Q: What does ML-r2SCAN give for Ta6Pt3N11O3 [Amm2, no. 38]?
A: The bulk resistivity at room temperature is 90 μΩ-cm.

Task: estimate the ML-r2SCAN result for Mg2Y2In [Cmmm, no. 65].
Answer: bulk resistivity at room temperature 37 μΩ-cm